Rough figures, taken from calculations and perturbed at random.

The predicted top of the highest hop in which the guest moves for F migration by the vacancy mechanism in SrTiO3 (I4/mcm, tetragonal, on O's site, paired with a vacancy of O, charge +3) (remark: The guest and the vacancy have formal charges of one sign, so they may repel, and be kept together only by the definition), using approximate r2SCAN, is about 1.14 eV.
Checked the approximate r2SCAN top of the highest hop in which the guest moves for V_Ti-mediated Ag_Ti diffusion in C54 titanium disilicide and got about 1.51 eV.
Entry for V_Co-mediated Ru_Co diffusion in hcp cobalt: approximate r2SCAN top of the highest hop in which the guest moves = about 0.76 eV.
Applied to V_O-mediated Cl_O diffusion in tetragonal tin monoxide (singly positive), approximate r2SCAN gives the top of the highest hop in which the guest moves as about 0.70 eV.
For reference, the approximate HSE06 top of the highest hop in which the guest moves for V_O-mediated Cl_O diffusion in rutile germanium dioxide (triply positive) (remark: The guest and the vacancy have formal charges of one sign, so they may repel, and be kept together only by the definition) is 0.43 eV.
Estimated top of the highest hop in which the guest moves for V_O-mediated C_O diffusion in zircon-type hafnium silicate (doubly negative) (remark: At the highest saddle the closed shell isn't the lowest electronic state) (approximate r2SCAN): about 3.78 eV.
For the top of the highest hop in which the guest moves of Pt migration by the vacancy mechanism in Rh (Fm-3m, fcc, on Rh's site, paired with a vacancy of Rh), approximate r2SCAN yields 2.0 eV.
The top of the highest hop in which the guest moves that approximate HSE06 assigns to Mg migration by the vacancy mechanism in In2O3 (Ia-3, bixbyite, on In's site, paired with a vacancy of In, charge -4) (remark: The guest and the vacancy have formal charges of one sign, so they may repel, and be kept together only by the definition) is 1.87 eV.
Note on V_Zr-mediated In_Zr diffusion in monoclinic zirconia (net charge -5) (remark: The guest and the vacancy have formal charges of one sign, so they may repel, and be kept together only by the definition): top of the highest hop in which the guest moves with approximate HSE06 is 1.76 eV.
